| Crystal | Method | Remark | Formation energy [eV/atom] |
|---|---|---|---|
| amorphous Si–Al–P–O (30.2 at.% Si, 2.3 at.% Al, 1 at.% P and 66.4 at.% O) | ML-r2SCAN+rVV10 | a learned potential made the glass | -2.96 |
| amorphous AlSbTeS (atomic ratio Al:Sb:Te:S = 4:12:79:5) | ML-r2SCAN+rVV10 | a learned potential made the glass | 0.02 |
| amorphous Si59Al23Zr18 oxide | ML-r2SCAN+rVV10 | a learned potential made the glass | -3.11 |
| amorphous Zn–Si–O–N (30.2 at.% Zn, 14.2 at.% Si, 49.5 at.% O and 6.1 at.% N) | ML-r2SCAN+rVV10 | a learned potential made the glass | -1.97 |
| amorphous Si–Ti–O (25.7 at.% Si, 7.7 at.% Ti and 66.7 at.% O) | ML-r2SCAN+rVV10 | a learned potential made the glass | -3.03 |
| amorphous As34Sc30Ge36 | ML-r2SCAN+rVV10 | a learned potential made the glass | -0.52 |
| amorphous SiSeS (atomic ratio Si:Se:S = 11:12:77) | ML-r2SCAN+rVV10 | a learned potential made the glass | -0.13 |
| amorphous AgSe (atomic ratio Ag:Se = 48:52) | ML-r2SCAN+rVV10 | a learned potential made the glass | -0.03 |
| amorphous Hf–Zr–O–N (32 at.% Hf, 5.6 at.% Zr, 36.8 at.% O and 25.6 at.% N) | ML-r2SCAN+rVV10 | a learned potential made the glass | -2.86 |
| amorphous Ta–Y–O (21.6 at.% Ta, 9.7 at.% Y and 68.7 at.% O) | ML-r2SCAN+rVV10 | a learned potential made the glass | -3.29 |
| amorphous Si–Ba–Zn–O–N (18.5 at.% Si, 15.5 at.% Ba, 9 at.% Zn, 47.9 at.% O and 9.1 at.% N) | ML-r2SCAN+rVV10 | a learned potential made the glass | -2.60 |
| amorphous SbSeS (atomic ratio Sb:Se:S = 20:73:7) | ML-r2SCAN+rVV10 | a learned potential made the glass | -0.02 |
| amorphous AsSbSe (atomic ratio As:Sb:Se = 34:17:49) | ML-r2SCAN+rVV10 | a learned potential made the glass | -0.06 |
| amorphous ZnInGa (atomic ratio Zn:In:Ga = 88:9:3) | ML-r2SCAN+rVV10 | a learned potential made the glass | 0.05 |
| amorphous La–Zr–Nb–Y–O (11.1 at.% La, 11.1 at.% Zr, 7.3 at.% Nb, 5.2 at.% Y and 65.2 at.% O) | ML-r2SCAN+rVV10 | a learned potential made the glass | -3.58 |
| amorphous Y–Al–O–N (27.7 at.% Y, 17.7 at.% Al, 27.3 at.% O and 27.3 at.% N) | ML-r2SCAN+rVV10 | a learned potential made the glass | -2.53 |